A fitted model's guesses for known or invented materials

ML-r2SCAN gives the Sc_In + In_Sc antisite pair in In₂Sc [Cmmm] (charge: 0) a ΔE for site exchange of a nearby atom pair of 1.4 eV.
ML-r2SCAN predicts that the Si_Sc + Sc_Si antisite pair in Sc₃Si₆N₁₁ [P4bm] (charge: 0) has a ΔE for site exchange of a nearby atom pair of 3.7 eV.
ML-r2SCAN+rVV10 predicts that the Mg_Hg + Hg_Mg antisite pair in ordered Mg₀.₃Cd₀.₂Hg₀.₅S [R3] (charge: 0) has a ΔE for site exchange of a nearby atom pair of -0.1 eV.
ML-r2SCAN gives the Bi_Ti + Ti_Bi antisite pair in BiTi₃N [Pm3̄m] (charge: 0) a ΔE for site exchange of a nearby atom pair of 4.4 eV.
ML-r2SCAN gives Th and Sm on each other's sites in Sm2ThS5 [Pnma] (charge: 0) a ΔE for site exchange of a nearby atom pair of 0.5 eV.
ML-r2SCAN predicts that the Co_Ge + Ge_Co antisite pair in cobalt monogermanide [P6/mmm] (charge: 0) has a ΔE for site exchange of a nearby atom pair of 3.1 eV.
ML-r2SCAN predicts that Sb and Ba on each other's sites in BaZnSbTe4 [P-1] (charge: 0) has a ΔE for site exchange of a nearby atom pair of 0.8 eV.
ML-r2SCAN predicts that the Ge_W + W_Ge antisite pair in tungsten digermanide [P6₂22] (charge: 0) has a ΔE for site exchange of a nearby atom pair of 3.0 eV.
ML-r2SCAN predicts that the S_O + O_S antisite pair in PtAuS₂O₈ [C2/m] (charge: 0) has a ΔE for site exchange of a nearby atom pair of 5.3 eV.
ML-r2SCAN gives S and Co on each other's sites in LiCo2S4 [Fd-3m] (charge: 0) a ΔE for site exchange of a nearby atom pair of 3.2 eV.
ML-r2SCAN predicts that the Rh_Cd + Cd_Rh antisite pair in Rh₂CdSe₄ [Fd3̄m] (charge: 0) has a ΔE for site exchange of a nearby atom pair of 1.8 eV.
ML-r2SCAN+rVV10 gives the Ca_In + In_Ca antisite pair in In₂Ca₄Te₅ [P3̄m1] (charge: 0) a ΔE for site exchange of a nearby atom pair of 0.4 eV.
ML-r2SCAN predicts that the K_Cd + Cd_K antisite pair in CdK₂SiS₄ [Pmn2₁] (charge: 0) has a ΔE for site exchange of a nearby atom pair of 1.4 eV.
ML-r2SCAN predicts that Ca and Ga on each other's sites in CaGa2P2 [R-3m] (charge: 0) has a ΔE for site exchange of a nearby atom pair of 2.9 eV.
ML-r2SCAN gives the Tl–V antisite pair in V₄Tl₃S₈ [Cm] (charge: 0) a ΔE for site exchange of a nearby atom pair of 2.1 eV.
ML-r2SCAN predicts that the Mg_Au + Au_Mg antisite pair in Au₂AgMg [I4̄m2] (charge: 0) has a ΔE for site exchange of a nearby atom pair of 0.7 eV.
ML-r2SCAN gives the Te–V antisite pair in Zn₂V₆Te₆C₅ [P4/mmm] (charge: 0) a ΔE for site exchange of a nearby atom pair of 4.8 eV.
ML-r2SCAN predicts that the Ce_C + C_Ce antisite pair in Ce₃CBi [Pm3̄m] (charge: 0) has a ΔE for site exchange of a nearby atom pair of 5.8 eV.
ML-r2SCAN predicts that the Sc_Ti + Ti_Sc antisite pair in TiSc₂O₅ [Pnma] (charge: 0) has a ΔE for site exchange of a nearby atom pair of 1.6 eV.
ML-r2SCAN gives the Fe_Si + Si_Fe antisite pair in FeSc₂Si₂ [C2/m] (charge: 0) a ΔE for site exchange of a nearby atom pair of 2.0 eV.
ML-r2SCAN predicts that Ti and Zn on each other's sites in ZnTiO3 [R-3] (charge: 0) has a ΔE for site exchange of a nearby atom pair of 1.0 eV.
ML-r2SCAN gives the Na_Ru + Ru_Na antisite pair in Na₃RuLa₂Si₄ [P4̄m2] (charge: 0) a ΔE for site exchange of a nearby atom pair of 0.4 eV.
ML-r2SCAN predicts that the F_O + O_F antisite pair in scandium oxide fluoride [Fddd] (charge: 0) has a ΔE for site exchange of a nearby atom pair of 0.5 eV.
ML-r2SCAN predicts that the Te_Hf + Hf_Te antisite pair in ordered Hf₂.₅Zr₂.₅Te₂As₂ [I4/m] (charge: 0) has a ΔE for site exchange of a nearby atom pair of 3.7 eV.
ML-r2SCAN predicts that the N_Cs + Cs_N antisite pair in Cs₂N₄O₃ [Pmc2₁] (charge: 0) has a ΔE for site exchange of a nearby atom pair of 4.2 eV.
ML-r2SCAN predicts that Mg and Ti on each other's sites in MgTi4(PO4)6 [R-3] (charge: 0) has a ΔE for site exchange of a nearby atom pair of 1.5 eV.
ML-r2SCAN predicts that Nd/Sn site exchange in pyrochlore Nd2Sn2O7 (charge: 0) has a ΔE for site exchange of a nearby atom pair of 3.4 eV.
ML-r2SCAN gives the Mg_Sc + Sc_Mg antisite pair in MgScLa₂O [P4/mmm] (charge: 0) a ΔE for site exchange of a nearby atom pair of 0.8 eV.
ML-r2SCAN gives the P_Mn + Mn_P antisite pair in Co₄Mn₂GeP [P4/mmm] (charge: 0) a ΔE for site exchange of a nearby atom pair of 2.0 eV.
ML-r2SCAN gives the Au_Nb + Nb_Au antisite pair in AuNb₂C [R3m] (charge: 0) a ΔE for site exchange of a nearby atom pair of 3.1 eV.
ML-r2SCAN+rVV10 predicts that the As_Sn + Sn_As antisite pair in SnAg₁₂La₄As₂Se₄ [Cm] (charge: 0) has a ΔE for site exchange of a nearby atom pair of 0.3 eV.
ML-r2SCAN+rVV10 predicts that the Hg_Te + Te_Hg antisite pair in cinnabar-type mercury(II) telluride (charge: 0) has a ΔE for site exchange of a nearby atom pair of 1.8 eV.